Within ML-r2SCAN+D4, MnO2 (space group P6_3/mmc) (temperature: 300) is found to have an average lattice thermal conductivity κ_L at 300 K without isotope scattering (Boltzmann transport equation, r2SCAN) of 112 W/(m·K). InGaAs2(100) [zincblende (110)] contacted by PrCd(100), coincidence cell 4 was studied in ML-r2SCAN+rVV10 with HSE06 band edges (remark: this method failed a lab check; 4f levels left out), where its φ_Bn equals 0.04 eV. Within ML-r²SCAN, ZrNiIn (221) (space group Pm-3m) is found to have a surface formation energy of 1.67 J/m². Within ML-r²SCAN, a neutral Ga vacancy (V_Ga) in GaPt (space group P-6m2) (Ga-rich limit) is found to have a formation energy E_f of 1.80 eV. Within ML-HSE06, C2H2NaN3 (space group P-1) is found to have a predicted energy gap of 5.88 eV. the Sr3P2O8(01-12)/AlGa3N4(010) [wurtzite (11-20)] interface was studied in ML-r2SCAN+rVV10 (remark: this method failed a lab check), where its work per unit area to separate the interface into two free surfaces equals 1.04 J/m². Within ML-r2SCAN+rVV10, KAcSeS (11-20) (space group R3m) (from the bulk band edges) is found to have an E_vac − E_VBM of 4.96 eV. HfTi3 (210) (space group Pm-3n) was studied in ML-r²SCAN, where its surface formation energy equals 1.96 J/m². Within ML-r2SCAN+rVV10, KLaSnS3 (110) (space group P2_13) is found to have a surface formation energy of 0.49 J/m². In(101) bonded to SnO2(100) was studied in ML-r2SCAN+rVV10 (remark: this method failed a lab check), where its reversible work per unit area to separate the interface into two free surfaces equals 0.90 J/m². Within ML-r2SCANh, Pb7ZnZr4Ti4O24 (space group Fmm2) is found to have a formation energy from the elements of -2.65 eV per atom. Cu4Ge (space group I4/m) was studied in ML-r²SCAN, where its resistivity ρ at 300 K equals 6.3 μΩ cm. Within ML-r²SCAN, the (210) surface of Tm5Rh4Ga10 (space group P4/mbm) is found to have a surface formation energy of 1.53 J/m². Cd(OH)Br (space group P6_3mc) was studied in ML-G0W0 with spin-orbit coupling, where its predicted energy gap equals 3.96 eV. Within ML-r2SCAN+rVV10, amorphous Sb24As10Se66 (remark: a learned potential made the glass) is found to have a mass per unit volume of 4.94 g/cm^3. AgMg(110) on SnO2(101) (rutile structure) was studied in ML-r2SCAN+rVV10 with HSE06 band edges, where its φ_Bn equals -0.29 eV. Y2Sc2SnGeSe2 (space group Cmcm) was studied in ML-r2SCAN+rVV10, where its plasma frequency ω_p equals 2.48 eV. Within ML-r²SCAN, the (51-2) surface of RaCu2ThSe4 (space group C2/m) is found to have a surface formation energy of 0.39 J/m². TiSnWO7 (space group P-1) was studied in ML-HSE06, where its predicted energy gap equals 3.63 eV. Within ML-r2SCAN+rVV10, Sr2Bi2CeTa2O12 (space group Pc) is found to have a predicted energy gap of 1.73 eV. an amorphous SiO2/HfO2 stack with an oxide layer whose cations are 50% aluminum and 50% germanium was studied in ML-r²SCAN (remark: a learned potential made the glass; this method failed a lab check; the HfO2 is largely crystalline), where its V_th shift equals 0.121 V. Within ML-r²SCAN, the (10-14) surface of NaLuS2 (space group R-3m) (from the bulk band edges) is found to have an E_vac − E_VBM of 5.40 eV. Within ML-HSE06 on a learned potential's paths, V_In migration in BiInTa2O8 (space group P-1) (ion charge: 2, path: the easiest) is found to have a migration barrier of 2.72 eV. Within ML-G0W0 with spin-orbit coupling, Be2ZnSi4GeP8 (space group I-4) is found to have a predicted energy gap of 1.13 eV. Zn hopping between interstitial positions in Zn2TiTe4 (space group P4_322) (ion charge: 2, path: the easiest) was studied in ML-r2SCAN on a learned potential's paths, where its migration barrier equals 0.43 eV. Ca2CdF6 (space group P-1) was studied in ML-r²SCAN, where its electron band mass equals 0.65 m0. A Hf vacancy (V_Hf) in Hf3Sn7O20 (space group Cmmm) was studied in ML-r2SCAN with HSE06 band edges (remark: further charges may be stable), where its ε(+/0) − E_v equals 1.20 eV. Within ML-HSE06, CsNaGa2H8 (space group R-3) is found to have a predicted energy gap of 6.18 eV. SrHgSe2 (01-12) (space group R-3m) was studied in ML-r²SCAN, where its E_vac − E_VBM equals 5.53 eV. Within ML-r²SCAN, the amorphous Al2O3/crystalline Nb3Re interface, interfacial oxygen 4.5 nm⁻² (remark: a learned potential made the glass; this method failed a lab check) is found to have an effective work function (EWF) of 4.21 eV. RhGaAl2 (space group P42/mmc) was studied in ML-HSE06, where its predicted energy gap equals 0.00 eV. Within ML-HSE06, Mg2Sn3O8 (11-23) (space group P6_3mc) (from the bulk band edges) is found to have an E_vac − E_VBM of 8.09 eV.